Calculated results with some random noise added

monoclinic hafnium(IV) oxide, lutetium–scandium defect pair ($\mathrm{Lu_{Hf}}$–$\mathrm{Sc_{Hf}}$) | approximate hybrid DFT (HSE06) (remark: the host may rearrange around Lu_Hf–Sc_Hf(+2); the host may rearrange around Lu_Hf–Sc_Hf(+1)) | transition level above valence band (+2/+1) 0.22 eV
hafnium zirconate [Pc], strontium–vacancy defect pair ($\mathrm{Sr_{Hf}}$–$\mathrm{V_{O}}$), alloy with ordered site occupancy | approximate hybrid DFT (HSE06) (remark: the host may rearrange around Sr_Hf–v_O(+2)) | transition level above valence band (+2/0) 1.02 eV